formula, symmetry, case, theory, remark, result
Al2TiO5, "Cmcm, #63", vanadium at the Al position, ML-HSE06, further charges may be stable, transition level above valence band (+1/0) 2.61 eV
amorphous Ge0.25Se0.21S0.54, -, -, ML-r2SCAN+D3, a learned potential made the glass, formation energy -0.17 eV/atom
Zr2B2C (21-30) surface, "P63/mmc, #194", -, an ML model of the study of adsorption in HSE06+D4 (starting from r2SCAN's structures), -, adsorption energy of OH by HSE06+D4 -2.34 eV
Rb2CaH4 (001)/NaScO2 (0001) junction, -, -, ML-r2SCAN+rVV10, this method failed a lab check, work of separation 0.66 J/m²